Machine-learning estimates, not calculations

* monoclinic HfO2, As at the O position next to vanadium at an interstitial site: surrogate HSE06 (remark: shallow levels aren't counted) (0/-) charge transition level above the VBM 4.38 eV
* α-Al2O3, substitutional Nb on the Al sublattice next to an O interstitial: ML-HSE06 (remark: shallow levels aren't counted) thermodynamic charge transition level (-2/-3) from the valence band 7.88 eV